Rough figures, taken from calculations and perturbed at random.

Turning to S on O's site next to Sn on Hf's site in monoclinic HfO2 (P21/c) (remark: a level of S_O–Sn_Hf may be missing), the approximate hybrid DFT (HSE06) metastable transition level above valence band (+4/+3) amounts to 2.01 eV.
The segregation energy (from the interior of Si) for C in place of Ge or Si at the interface of Si0.5Ge0.5 on Si(111) (1.95×10¹⁴ per cm²) (remark: the alloy is an ordered stand-in), according to approximate DFT (r2SCAN), is -0.06 eV.
If approximate DFT (r2SCAN) is used for C substituting for N at the AlN/GaN(0001) heterointerface (incorporated dose: 2.85x10^14 at/cm2), the resulting segregation energy (from the interior of GaN) is 0.0 eV.
This section concerns the P–vacancy complex (P_Ge–V_Si) in zinc-blende SiGe (alloy in an ordered configuration), whose transition level above valence band (+1/0) in approximate DFT (r2SCAN) is 0.07 eV.
The transition level above valence band (-1/-2) obtained with approximate hybrid DFT (HSE06) for the Si–vacancy complex (Si_Al–V_Al) in wurtzite AlN (P6₃mc) is 2.07 eV.
For F on O's site next to F on O's site in wurtzite BeO (P63mc), we find the approximate hybrid DFT (HSE06) metastable transition level above valence band (+1/0) to be about 6.66 eV.
Here the binding energy (positive if they attract) (O_P(+1) + Si_Ga(+1) → O_P–Si_Ga(+2)) for the O–Si complex (O_P–Si_Ga) in zinc-blende GaP (F4̄3m) is given by approximate hybrid DFT (HSE06) as about 0.1 eV.
The approximate DFT (r2SCAN) functional places the segregation energy (from the interior of Si0.5Ge0.5) for beryllium substituted for germanium or silicon at the interface of Si₀.₅Ge₀.₅ grown on Si(111) (incorporated dose: 1.95x10^14 at/cm2) (remark: the alloy is an ordered stand-in) at 0.1 eV.
In approximate hybrid DFT (HSE06), the binding energy (positive if they attract) (between neutral defects) associated with Al on Zr's site next to Mg on Zr's site in monoclinic ZrO2 (P21/c) (remark: the host may rearrange around Al_Zr–Mg_Zr(0)) is about 0.7 eV.
We consider Na in an interfacial interstitial site of the Ge-on-Si(001) heterostructure (incorporated dose: 1.69x10^14 at/cm2), for which the approximate hybrid DFT (HSE06) segregation energy (from the interior of Si) is about -0.37 eV.
Note on the BaSn₀.₅Ti₀.₅O₃–PbZr₀.₇₅Sn₀.₂₅O₃ heterointerface grown on BaSn₀.₅Ti₀.₅O₃(001) (remark: this method failed a lab check: barrier for electrons): electron barrier from the first layer into the second with approximate dielectric-dependent hybrid + spin-orbit coupling is about -0.3 eV.
